| Formula | Symmetry | Functional | Remark | Predicted energy band gap [eV] |
|---|---|---|---|---|
| La9Al3Zn9Hg2S29 | P31m | ML-HSE06 | - | 2.62 |
| trigonal Li₃Si₂HS₄ | P3m1 | ML-HSE06 | - | 2.95 |
| LiSb2(AsO4)3 | P21/c | ML-DD-r2SCANH with spin-orbit coupling | - | 5.19 |
| monoclinic Y₄MgPbK₆S₁₂ | P2/m | ML-GW (G0W0@r2SCAN) | - | 1.89 |
| monoclinic Co₃Cd₂Li₂Rb₂F₁₇ | C2/m | ML-HSE06 | - | 4.01 |
| Rb3BaCu8AgB3F32 | P3m1 | ML-HSE06 | - | 2.40 |
| orthorhombic AlGa₅Sc₂ | Pbam | ML-HSE06 | - | 0.00 |
| Cs5Rb15Na4Cl32 | Pc | ML-HSE06 | - | 2.89 |
| rhombohedral Bi₂PaMg₁₀Sb₂ | R-3m | ML-HSE06 | - | 0.00 |
| monoclinic AlBaS₂ | C2/c | ML-HSE06 | - | 1.56 |
| tetragonal Na₂Ca₅ZnH₃C₂₂ | I-42d | ML-HSE06 | - | 0.00 |
| Ca2HoCuIr3O10 | I4/mcm | ML-HSE06 | 4f levels left out | 0.03 |
| triclinic IrHg₂TlBr₄ | P1 | ML-HSE06 | - | 2.42 |
| orthorhombic Sn₂In₃Cd₂AlP₈ | Pnn2 | ML-G0W0 with spin-orbit coupling | - | 1.57 |
| orthorhombic GaNa₂Cl₅ | Cmcm | ML-HSE06 | - | 5.10 |
| rhombohedral Rb₂BrCl | R-3m | ML-HSE06 | - | 5.67 |
| monoclinic SbAsSSe₂ | P2₁/c | ML-GW (G0W0@r2SCAN) | - | 2.11 |
| orthorhombic Cd₅Cu₂Cs₄S₈ | Pban | ML-evGW0 | - | 3.06 |
| LaAsS3 | P21/m | ML-HSE06+D3 | - | 1.53 |
| monoclinic Nb₃NaO₅F₆ | C2/c | ML-HSE06 | - | 4.61 |
| monoclinic CoScO₄H₂ | Cm | ML-HSE06 | - | 3.80 |
| tetragonal Ca₁₅PbO₃₂ | I4/mmm | ML-HSE06 | - | 3.90 |
| rhombohedral Zr₁₅HfLa₁₆O₅₆ | R-3m | ML-HSE06 | - | 5.14 |
| monoclinic CaSb₃O₁₃As₃ | P2₁/c | ML-HSE06 | - | 4.17 |
| tetragonal ReCsO₂F₄ | P-42₁m | ML-HSE06 | - | 5.13 |
| triclinic Au₃Mn₂CaK₂Cs₄Br₁₈ | P-1 | ML-HSE06+D3 | - | 0.92 |
| monoclinic YNdBr₃ | C2/m | ML-DD-r2SCANH | 4f levels left out | 1.25 |
| monoclinic Cu₈In₄Al₅Hf₂ | P2₁ | ML-HSE06 | - | 0.00 |
| cubic BiIn₈P₇ | F-43m | ML-HSE06 with spin-orbit coupling | - | 0.46 |
| monoclinic FeZn₁₆Mn₃Se₂₀ | Cm | ML-DD-RSH-CAM with spin-orbit coupling | - | 2.47 |
| orthorhombic Sn₃GeSe₄ | Pmc2₁ | ML-HSE06 | - | 1.04 |
| trigonal MnCd₂Tl₃F₉ | P-3m1 | ML-HSE06 | - | 3.74 |